Surrogate-model predictions

Q: What does ML-predicted DFT-r2SCAN give for Ru hopping between interstitial positions in zinc-blende AlAs (q=+1)?
A: The migration barrier is 1.03 eV.

Task: estimate the estimated DFT-r2SCAN result for the Se–vacancy pair moving on the O sublattice in θ-Al2O3 (q=+2).
Answer: migration barrier 2.56 eV

Task: estimate the ML-estimated DFT-r2SCAN result for N hopping between interstitial positions in 4H-SiC (q=-3).
Answer: migration barrier 2.47 eV

Q: What does ML-estimated DFT-r2SCAN give for Be migration by the interstitial mechanism in ZnSe (F-43m) (zinc-blende, charge +2)?
A: The migration barrier is 0.71 eV.

Q: What does surrogate DFT-r2SCAN give for Co migration by the interstitial mechanism in ZrO2 (P21/c) (monoclinic, charge +1)?
A: The migration barrier is 2.85 eV.

Task: estimate the estimated DFT-r2SCAN result for I migration by the vacancy mechanism in Si3N4 (P63/m) (β-phase, on N's site, paired with a vacancy of N, charge +3).
Answer: migration barrier 4.75 eV

Task: estimate the ML-predicted DFT-r2SCAN result for Ta hopping between interstitial positions in zircon-type ZrSiO4 (q=+3).
Answer: migration barrier 0.6 eV

Q: What does ML-DFT-HSE06 give for B hopping between interstitial positions in α-quartz GeO2 (q=-1)?
A: The migration barrier is 2.23 eV.